# Approximate values from a learned model for known or invented materials

We ran ML-r²SCAN on Al₁₅C₁₈Mg₃Mo₂N in C2/m and found that its Poisson ratio is 0.210.